tetragonal Zr₃Ta₂InIrRu in No. 123
functional: ML-r²SCAN
negative ratio of transverse to axial strain: 0.316